Learned estimates of DFT results (not simulated directly):

ML-r²SCAN+rVV10 with HSE06 band edges run on Pm-3m CuAu3(100) on Pnnm CaCl2(100) (remark: this method failed a lab check) finished: n-SBH = 3.31 eV
ML-r2SCAN run on a-Si₀.₈Mg₀.₂O₁.₃₅₄N₀.₂₉₇ (remark: a learned potential made the glass) finished: predicted bandgap with tail states = 3.76 eV
ML-r2SCAN run on amorphous Si88C12 at 2.326 g/cm³ (remark: a learned potential made the glass) finished: low-frequency dielectric constant = 17.5
ML-r2SCAN run on F-terminated diamond (001) covered by W finished: interfacial energy per unit area (γ_int) = -0.27 J m⁻²
ML-r²SCAN+rVV10 run on monoclinic C₆H₆S₅ (No. 14), (113)-oriented surface, from the bulk band edges finished: ionisation energy = 5.16 eV
ML-r²SCAN+rVV10 run on tetragonal ZnSnP₂ (110)/orthorhombic Ta₃N₅ (001) interface (remark: this method failed a lab check) finished: work of separation per unit area = 1.21 J m⁻²
ML-HSE06 + SOC run on Si0.6875Ge0.3125/Si0.59375Ge0.40625 on Si0.25Ge0.75(110) (remark: this method failed a lab check) finished: valence-band offset (Si₀.₆₈₇₅Ge₀.₃₁₂₅ minus Si₀.₅₉₃₇₅Ge₀.₄₀₆₂₅) = -0.05 eV
ML-r²SCAN+rVV10 with HSE06 band edges run on orthorhombic Cd1 Hg1 S1 Se1 (No. 24), S vacancy defect, in the growth environment that most promotes this defect (remark: further charges may be stable) finished: formation energy with the Fermi level at midgap = 0.97 eV
ML-r²SCAN+rVV10 run on a-Si₇₂C₅N₂₃ (at.%, density 2.368 g/cm³) (remark: a learned potential made the glass) finished: formation energy per atom = -0.17 eV per atom
ML-r²SCAN with HSE06 band edges run on monoclinic As2 Sn1 Sr1 (No. 9), Cr substituting for Sr (remark: further charges may be stable) finished: donor level (1+/0) above E_v = 0.15 eV
ML-r²SCAN+rVV10 run on cubic Co6 Ga1 Ti1 (No. 225) finished: ΔH_f = -0.10 eV per atom
ML-r²SCAN+rVV10 with HSE06 band edges run on cubic KI (100) grown on orthorhombic SrH₂ (001) finished: valence-band offset (KI minus SrH₂) = -0.78 eV
ML-HSE06 run on rhombohedral Cd1 F6 Li2 Ni1 (No. 146) finished: predicted band gap = 5.65 eV
ML-PBEsol run on tetragonal Rh4 Si10 Zr5 (No. 127) finished: bulk resistivity at room temperature = 88 μΩ·cm
an ML model of a dielectric-dependent hybrid + SOC run on KNb₀.₇₅Sb₀.₂₅O₃/LaGa₀.₅Sc₀.₅O₃ on a (001) PbSnO₃ substrate (remark: this method failed a lab check) finished: valence-band offset (KNb₀.₇₅Sb₀.₂₅O₃ minus LaGa₀.₅Sc₀.₅O₃) = 0.05 eV
ML-HSE06 run on orthorhombic Ba1 Se8 Sr3 Zn4 (No. 28) finished: predicted band gap = 2.33 eV